Estimates, from a fitted model

For each compound: ML-estimated energy gap [eV]; ML-estimated ΔH_f [eV/atom]; ML-estimated coefficient of thermal conductivity [W/(cm K)]
K3Ta3B4W3O24 | 3.6 -2.6 0.0229
K0.15Rb0.85IO3 | 4.0 -1.1 0.0076
HgBaGeS4 | 3.1 -1.0 0.0074
InRb3P2 | 1.2 -0.50 0.0109
La2MgO4 | 5.1 -3.5 0.0331
BaTa2O6 | 3.7 -3.2 0.0254
SrIn2GeSe6 | 2.0 -0.9 0.0059
Sr3PN | 1.3 -1.0 0.0209
Na0.1K0.9AsSe2 | 1.9 -0.66 0.0080
In2GeSe0.08S3.92 | 2.0 -0.59 0.0092
Li2Cd0.57SnHg0.43S4 | 2.6 -0.9 0.0192
RbTmSe2 | 3.2 -2.0 0.0229
Nb10O29 | 3.1 -2.7 0.0386
Tl3B12H12Cl0.9Br0.1 | 4.0 -0.18 0.0133
Cs2Os0.97Pt0.03Br6 | 1.5 -1.2 0.0053
MnMgLi3N3 | 1.3 -0.72 0.057
Zn4.96GaTi1.04O8 | 3.4 -2.2 0.089
AgGa0.39In0.61Te2 | 1.1 -0.30 0.0116
Cu1.728Ni0.192O0.78N0.3 | 1.7 -0.37 0.0186
CuCr3Tl2Se6 | 0.59 -0.61 0.0089
LiMnPb2O6 | 1.6 -1.5 0.0194
CsGe3HO7 | 4.8 -1.9 0.0223
Cd0.73Ni0.27O | 2.1 -1.3 0.052
Ag2SnP2Se6 | 1.8 -0.22 0.0054